Predictions of a model fitted to DFT for materials that may not exist

Calculations on the Ga₀.₁₂₅In₀.₈₇₅As–Al₀.₅Ga₀.₅As₀.₇₅P₀.₂₅ heterointerface, pseudomorphic on In₀.₈₇₅Al₀.₁₂₅P(001) with ML-HSE06 + SOC (remark: this method failed a lab check) yield an electron barrier from the first layer into the second of 0.80 eV.
With ML-HSE06 + SOC, we obtain for the Al₀.₁₂₅Ga₀.₈₇₅As₀.₇₅Sb₀.₂₅–CdS heterointerface, pseudomorphic on Zn₀.₃₇₅Cd₀.₆₂₅Se(001) (remark: this method failed a lab check) an electron barrier from the first layer into the second of -0.35 eV.
With ML-HSE06 + SOC, we obtain for the Ga₀.₂₅In₀.₇₅P–Ga₀.₂₅In₀.₇₅As heterointerface, pseudomorphic on AlAs₀.₅P₀.₅(110) (remark: this method failed a lab check) an electron barrier from the first layer into the second of -0.47 eV.
Calculations on the Ga₀.₃₁₂₅In₀.₆₈₇₅As–In₀.₃₇₅Al₀.₆₂₅As₀.₇₅P₀.₂₅ heterointerface, pseudomorphic on InP(001) with ML-HSE06 + SOC (remark: this method failed a lab check) yield an electron barrier from the first layer into the second of 0.90 eV.
Calculations on the Si₀.₆₈₇₅Ge₀.₂₈₁₂₅Sn₀.₀₃₁₂₅–Al₀.₉₃₇₅In₀.₀₆₂₅As heterointerface, pseudomorphic on Ge₀.₉₆₈₇₅Sn₀.₀₃₁₂₅(001) with ML-HSE06 + SOC (remark: this method failed a lab check) yield an electron barrier from the first layer into the second of 0.47 eV.
Calculations on the InP–Hg₀.₀₆₂₅Cd₀.₉₃₇₅S₀.₈₁₂₅Se₀.₀₆₂₅Te₀.₁₂₅ heterointerface, pseudomorphic on InP(001) with ML-HSE06 + SOC (remark: this method failed a lab check) yield an electron barrier from the first layer into the second of -0.27 eV.
With ML-HSE06 + SOC, we obtain for In0.4375Ga0.5625As/InAs on In0.3125Ga0.6875As(001) (remark: this method failed a lab check) an electron barrier from the first layer into the second of -0.22 eV.
With ML-HSE06 + SOC, we obtain for the Ge₀.₉₆₈₇₅Si₀.₀₃₁₂₅–Ge₀.₇₅Si₀.₂₅ heterointerface, pseudomorphic on Si₀.₇₈₁₂₅Ge₀.₂₁₈₇₅(001) (remark: this method failed a lab check) an electron barrier from the first layer into the second of -0.10 eV.
Calculations on the Ga₀.₅Al₀.₅Sb–Al₀.₅₆₂₅In₀.₄₃₇₅Sb heterointerface, pseudomorphic on GaSb(110) with ML-HSE06 + SOC (remark: this method failed a lab check) yield an electron barrier from the first layer into the second of -0.03 eV.
With ML-HSE06 + SOC, we obtain for the CdTe–Zn₀.₃₁₂₅Hg₀.₆₈₇₅Te heterointerface, pseudomorphic on MgS₀.₃₁₂₅Te₀.₆₈₇₅(001) (remark: this method failed a lab check) an electron barrier from the first layer into the second of -0.69 eV.
With ML-HSE06 + SOC, we obtain for the In₀.₇₅Al₀.₂₅As₀.₈₇₅Sb₀.₁₂₅–Ga₀.₆₂₅Al₀.₃₇₅As heterointerface, pseudomorphic on GaAs(001) (remark: this method failed a lab check) an electron barrier from the first layer into the second of 0.57 eV.
Calculations on the In₀.₀₆₂₅Al₀.₀₆₂₅Ga₀.₈₇₅P–AlAs₀.₄₃₇₅P₀.₁₈₇₅Sb₀.₃₇₅ heterointerface, pseudomorphic on In₀.₈₁₂₅Ga₀.₁₈₇₅P(110) with ML-HSE06 + SOC (remark: this method failed a lab check) yield an electron barrier from the first layer into the second of 0.26 eV.
With ML-HSE06 + SOC, we obtain for Al0.8125Ga0.1875As0.9375Sb0.0625/In0.375Ga0.625As0.0625P0.9375 on InP(001) (remark: this method failed a lab check) an electron barrier from the first layer into the second of -0.22 eV.
With ML-HSE06 + SOC, we obtain for the In₀.₉₃₇₅Ga₀.₀₆₂₅As₀.₇₅P₀.₂₅–Al₀.₅In₀.₅As heterointerface, pseudomorphic on GaAs(001) (remark: this method failed a lab check) an electron barrier from the first layer into the second of 0.63 eV.
With ML-HSE06 + SOC, we obtain for the In₀.₁₈₇₅Al₀.₈₁₂₅As₀.₄₃₇₅Sb₀.₅₆₂₅–InP heterointerface, pseudomorphic on InP(001) (remark: this method failed a lab check) an electron barrier from the first layer into the second of -0.67 eV.
With ML-HSE06 + SOC, we obtain for the GaSb₀.₆₂₅As₀.₃₇₅–Ga₀.₃₁₂₅In₀.₆₈₇₅As heterointerface, pseudomorphic on InP(001) (remark: this method failed a lab check) an electron barrier from the first layer into the second of -0.63 eV.